# Machine-learning estimates for known or invented materials

ML-r²SCAN run on Ba2TeO5 in C2/c finished: bulk elastic modulus = 86 GPa
ML-r²SCAN run on Y3HfPtSn3 in P-6c2, (11-22) surface finished: surface energy σ = 1.21 J/m2
ML-r²SCAN run on NiRhCuGe in F-43m finished: plasma energy = 5.55 eV
ML-HSE06 + SOC run on In0.125Al0.8125Ga0.0625N/Al0.5Ga0.5N on Al0.75Ga0.25N(0001) (remark: this method failed a lab check) finished: valence band offset ΔE_v (positive if lower in the second layer) = -0.04 eV
ML-r²SCAN run on Ga2MoN4 in Fd-3m, temperature: 300 finished: r2SCAN-BTE orientationally averaged lattice thermal conductivity at 300 K in the isotopically pure limit = 14.2 W/m-K
ML-r2SCAN+rVV10 with HSE06 band edges run on lead(001)/vanadium pentoxide (001) (shcherbinaite type) interface finished: n-type barrier height = 0.53 eV
ML-r2SCAN+rVV10 run on amorphous (GeO2)0.742(In2O3)0.151(Al2O3)0.107 (remark: a learned potential made the glass) finished: dens. = 4.74 g/cm³
ML-r²SCAN run on Sc16In15AlO48 in R3 finished: ε_inf = 4.27
ML-HSE06 run on CdZnI4 in P-43n, (110) surface, from the bulk band edges finished: ionisation energy = 7.10 eV
an ML model of a dielectric-dependent hybrid + SOC run on SrxCa1−xSnO3 (x = 0.5)/KTaxNb1−xO3 (x = 0.75) interface on a (001) Sr0.5Ca0.5SnO3 substrate (remark: this method failed a lab check) finished: valence band offset ΔE_v (positive if lower in the second layer) = -0.59 eV
ML-r2SCAN+rVV10 with HSE06 band edges run on HgZnS2 in Pna2_1, Ag_Zn defect, under the most favorable growth conditions for the defect (remark: further charges may be stable) finished: E_form (E_F at midgap) = 0.56 eV
ML-r²SCAN run on Mg3CuAs4Pd3Rh in P-6m2, V_Cu⁰ defect, Cu-rich limit finished: formation energy E_f = 0.24 eV
ML-r2SCAN+rVV10 run on nickel monoaluminide (110)–1L palladium diselenide interface finished: work per unit area to rigidly separate the interface = 2.63 J/m2
ML-r2SCANh run on Bi3TaO7 in Cmcm finished: ε_inf = 6.03
ML-r²SCAN run on Zn3FeSc8Se16 in R3m finished: electron band mass = 0.86 m_0
ML-HSE06 + SOC run on Ge1−xSnx (x = 0.125)/aluminum phosphide interface on a (110) Si substrate (remark: this method failed a lab check) finished: valence band offset ΔE_v (positive if lower in the second layer) = 2.16 eV
ML-r2SCAN with HSE06's shift run on amorphous Te64Hf36 oxide (remark: a learned potential made the glass; this method failed a lab check) finished: predicted E_g (Tauc) = 3.77 eV
ML-r2SCAN+rVV10 run on Cd6GeTe8 in P-42m finished: effective hole mass = 0.60 m_0
ML-r2SCAN+rVV10 run on K2AgNbTe4 in Fddd, V_Ag⁰ defect, Ag-rich limit finished: formation energy E_f = 1.12 eV
ML-r²SCAN run on Na3N in P6_3/m finished: predicted band gap = 0.05 eV
ML-RPBE run on MoRh6Sn3(101) in P2_1/m finished: CO adsorption energy (RPBE) = -1.72 eV
ML-r2SCAN+U+rVV10 run on CuAs2O6(100) in C2/c finished: ionisation energy = 8.22 eV
ML-r2SCAN+D3 run on amorphous Ge16Si10Se74 (remark: a learned potential made the glass) finished: formation energy = -0.19 eV per atom
an ML model of a dielectric-dependent hybrid + SOC run on sodium antimonate/SrHfxTi1−xO3 (x = 0.25) interface on a (001) CaTiO3 substrate (remark: this method failed a lab check) finished: valence band offset ΔE_v (positive if lower in the second layer) = -1.07 eV